Dy2ZnSe4 (space group Pnma); ML-r2SCAN meta-GGA; refractive index 2.52
V₇RuRa₂₄O₄₀ (space group I-4m2); ML-r2SCAN+U; largest atomic moment 1.17 μB